Estimates for ideal, clean interfaces

monoclinic TaSe3(10-1) grown on hexagonal CaIn2P2(0001) was studied in ML-r²SCAN+rVV10 (remark: this method failed a lab check: work of separation), where its work of separation per unit area equals 0.78 J/m2.

NaTl-type LiGa(111) grown on trigonal SrMg2Bi2(10-11) was studied in ML-r²SCAN+rVV10 (remark: this method failed a lab check: work of separation), where its work of separation per unit area equals 0.66 J/m2.

Within ML-r²SCAN+rVV10, hexagonal YGa2(11-20) grown on tetragonal ZrO2(101) (remark: this method failed a lab check: work of separation) is found to have a work of separation per unit area of 1.33 J/m2.

Within ML-r²SCAN+rVV10, Pb(001) on TiO2(110) (brookite structure) (remark: this method failed a lab check: a work of adhesion's change between two substrates) is found to have an interface separation energy of 0.45 J/m2.

hexagonal Mg(0001) grown on tetragonal Hf2Si(211) was studied in ML-r²SCAN+rVV10, where its work of separation per unit area equals 2.14 J/m2.

tetragonal Pd4Se(001) grown on tetragonal Rb2HgO2(001) was studied in ML-r²SCAN+rVV10 (remark: this method failed a lab check: work of separation), where its work of separation per unit area equals 0.44 J/m2.

rutile RuO2(100) grown on tetragonal MnO2(110) was studied in ML-r²SCAN+rVV10 (remark: this method failed a lab check: work of separation), where its work of separation per unit area equals 1.5 J/m2.

Within ML-r²SCAN+rVV10, cubic PbS(100) grown on trigonal La2O2S(0001) is found to have a work of separation per unit area of 0.5 J/m2.

orthorhombic Zr2Se(010) grown on cubic NiMnSb(111) was studied in ML-r²SCAN+rVV10, where its work of separation per unit area equals 2.75 J/m2.

Within ML-r²SCAN+rVV10, the interface between Ni(111) and SrF2(111) (remark: this method failed a lab check: a work of adhesion's change between two substrates) is found to have an interface separation energy of 0.55 J/m2.

Within ML-r²SCAN+rVV10, sulvanite-type Cu3VSe4(100) grown on tetragonal BaSrTi2O6(110) [perovskite (100)] is found to have a work of separation per unit area of 0.98 J/m2.

tetragonal CdZnTe2(001) [zincblende (100)] grown on cubic CdSe(110) was studied in ML-r²SCAN+rVV10, where its work of separation per unit area equals 0.43 J/m2.

rutile RuO2(110) grown on cubic TiRu(100) was studied in ML-r²SCAN+rVV10, where its work of separation per unit area equals 6.51 J/m2.

Ti(0001) on Pt-ended PtCoO2(0001) (delafossite structure) was studied in ML-r²SCAN+rVV10 (remark: this method has passed no lab check, and failed one on pairs that react), where its interface separation energy equals 7.88 J/m2.

Within ML-r²SCAN+rVV10, cubic ZrIr3(100) grown on orthorhombic InGaN2(110) [wurtzite (10-10)] (remark: this method failed a lab check: work of separation) is found to have a work of separation per unit area of 2.98 J/m2.

Within ML-r²SCAN+rVV10, perovskite Ti3AlC(100) grown on tetragonal Ba4As2O(001) (remark: this method failed a lab check: work of separation) is found to have a work of separation per unit area of 1.22 J/m2.

rhombohedral Ti5Al2C3(0001) grown on orthorhombic FeAl6(001) was studied in ML-r²SCAN+rVV10, where its work of separation per unit area equals 3.57 J/m2.

Within ML-r²SCAN+rVV10, hexagonal Ta2AlC(0001) grown on hexagonal Ru(10-11) is found to have a work of separation per unit area of 6.56 J/m2.

rhombohedral LaAlO3(01-12) grown on tetragonal BaSe3(001) was studied in ML-r²SCAN+rVV10, where its work of separation per unit area equals 0.9 J/m2.

F-43m ZnS(100) on P-4m2 Ga2AsP(001) [zincblende (100)] was studied in ML-r²SCAN+rVV10, where its work of separation per unit area equals 1.19 J/m2.

antiperovskite Ti3InN(110) grown on tetragonal SnF4(001) was studied in ML-r²SCAN+rVV10 (remark: this method failed a lab check: work of separation), where its work of separation per unit area equals 4.95 J/m2.

cubic RhSi(110) grown on hexagonal Tc(0001) was studied in ML-r²SCAN+rVV10, where its work of separation per unit area equals 3.95 J/m2.

P213 CoSi(100) on P-3m1 Hf2N2S(0001) was studied in ML-r²SCAN+rVV10 (remark: this method failed a lab check: work of separation), where its work of separation per unit area equals 1.97 J/m2.

cubic TiN(100) grown on cubic ScB12(110) was studied in ML-r²SCAN+rVV10, where its work of separation per unit area equals 2.3 J/m2.